1. C2GaZnZr4(0001) surface (space group No. 187): ML-r²SCAN ΔE_F* (r2SCAN) -3.27 eV
2. Bi2SiZn(1 1 0) surface (space group No. 99): ML-RPBE fluorine adsorption energy calculated with the RPBE functional -0.72 eV
3. Ge2Pt12Sb(1 1 3) surface (space group No. 123): ML-RPBE RPBE-calculated adsorption energy E_ads for OH 0.45 eV
4. SnV15(1 0 0) surface (space group No. 221): ML-r²SCAN ΔE_H* (r2SCAN) -1.04 eV
5. C3Ca3Te(21-30) surface (space group No. 187): an ML model of the study of adsorption in HSE06+D4 (starting from r²SCAN's structures) energy change on hydrogen adsorption using the HSE06 hybrid functional with Grimme's D4 dispersion -0.13 eV
6. Sc2Ti2N3 (space group C2/m), (11-1) surface: an ML model of the study of adsorption in HSE06 (starting from r²SCAN's structures) DFT-HSE06 adsorption energy of atomic fluorine -2.99 eV
7. BaCa3Sn4Ir6Pd2 (space group P-6m2), (10-10) surface: ML-r²SCAN ΔE_C* (r2SCAN) 2.04 eV
8. Ni3Ga2Sn (space group P-6m2), (0001) surface: ML-RPBE carbon adsorption energy calculated with the RPBE functional 2.60 eV
9. CaTiO3 (space group Pnma), (210) surface: an ML model of the study of adsorption in HSE06+D4 (starting from r²SCAN's structures) OH adsorption energy (HSE06+D4) 1.34 eV
10. PuPt2Si2 (space group P3121), (01-12) surface: ML-RPBE RPBE-calculated adsorption energy E_ads for CO -1.02 eV
11. Ba2CrF4O3Sn(11-20) surface (space group No. 160): an ML model of the study of adsorption in HSE06+D4 (starting from r²SCAN's structures) CO adsorption energy (HSE06+D4) -0.79 eV
12. BaAu11Al (space group C2/m), (101) surface: ML-r²SCAN ΔE_H* (r2SCAN) -0.20 eV
13. Ga5K8(1 0 0) surface (space group No. 12): ML-RPBE carbon adsorption energy calculated with the RPBE functional 3.74 eV
14. ordered Cd0.25Zn0.75Te(1 0 0) surface (space group No. 215): an ML model of the study of adsorption in HSE06 (starting from r²SCAN+rVV10's structures) DFT-HSE06 adsorption energy of atomic oxygen 2.01 eV
15. BaCaPt6O12 (space group P21/m), (001) surface: ML-RPBE RPBE-calculated adsorption energy E_ads for CO -1.10 eV
16. BaCuScTe3(1 3 0) surface (space group No. 63): an ML model of the study of adsorption in HSE06 (starting from r²SCAN's structures) DFT-HSE06 adsorption energy of atomic hydrogen 1.11 eV
17. Al2Ni5Tb(0 0 1) surface (space group No. 139): ML-RPBE hydrogen adsorption energy calculated with the RPBE functional -0.59 eV
18. Cu2TmZn9(2 1 0) surface (space group No. 141): an ML model of the study of adsorption in HSE06 (starting from r²SCAN+rVV10's structures) adsorption energy E_ads of CO calculated with the HSE06 hybrid functional -1.11 eV
19. Cu5In3Sb(0 0 1) surface (space group No. 129): an ML model of the study of adsorption in HSE06+D4 (starting from r²SCAN's structures) CO adsorption energy (HSE06+D4) -0.52 eV
20. Ag2HfSe4Zn(1 1 0) surface (space group No. 82): an ML model of the study of adsorption in HSE06 (starting from r²SCAN's structures) DFT-HSE06 adsorption energy of atomic hydrogen 0.97 eV
21. GaIr(11-20) surface (space group No. 166): an ML model of the study of adsorption in HSE06+D4 (starting from r²SCAN's structures) energy change on sulfur adsorption using the HSE06 hybrid functional with Grimme's D4 dispersion -1.62 eV
22. OsPr2RuSi2(0 0 1) surface (space group No. 115): ML-RPBE oxygen adsorption energy calculated with the RPBE functional -1.16 eV
23. InO14Ru4Y3(01-12) surface (space group No. 166): an ML model of the study of adsorption in HSE06+D4 (starting from r²SCAN+rVV10's structures) energy change on oxygen adsorption using the HSE06 hybrid functional with Grimme's D4 dispersion 1.50 eV
24. AgBi3Se5(1 1 -1) surface (space group No. 12): ML-RPBE nitrogen adsorption energy calculated with the RPBE functional 2.20 eV